# Estimates from a network trained on simulations for materials that may not exist (not simulated directly)

When amorphous Si94Co6 oxynitride with 7% N is calculated with ML-r²SCAN with HSE06's shift (remark: a learned potential made the glass; this method failed a lab check), the real part of the refractive index at 633 nm is 1.52.
When La3MnO6 [#65] is calculated with ML-r²SCAN+U, the magnetisation μ0M is 0.01 T.